formula	theory	Schottky barrier Φ_n [eV]
La2SiO5(−101)/Tl(0001) interface	ML-r²SCAN+rVV10 with HSE06 band edges	2.53
corundum-structured In2O3(0001)/Sn(100) interface	ML-r²SCAN+rVV10 with HSE06 band edges	-0.49
BiOCl(001)/Sb(0001) interface	ML-r²SCAN+rVV10 with HSE06 band edges	0.09
Fe(110) on LaOCl(001) (matlockite structure)	ML-r²SCAN+rVV10 with HSE06 band edges	1.55
Ag(111) on CuAlO2(01−12) (delafossite structure)	ML-r²SCAN+rVV10 with HSE06 band edges	1.54
Tl(0001) on Nb2O5(111) (B-type pentoxide structure)	ML-r²SCAN+rVV10 with HSE06 band edges	0.50
BaF2(111)/Hf(0001) interface	ML-r²SCAN+rVV10 with HSE06 band edges	2.03
Ta(110) on ZnF2(110) (rutile structure)	ML-r²SCAN+rVV10 with HSE06 band edges	1.39
tetragonal zirconia-structured HfO2(101)/Pd(001) interface	ML-r²SCAN+rVV10 with HSE06 band edges	2.96
BaO-terminated BaZrO3(001)/AgMg(110) interface	ML-r²SCAN+rVV10 with HSE06 band edges	1.34
ThO2(110)/Co(0001) interface	ML-r²SCAN+rVV10 with HSE06 band edges	2.95
YF3(111)/Mo(110) interface	ML-r²SCAN+rVV10 with HSE06 band edges	3.65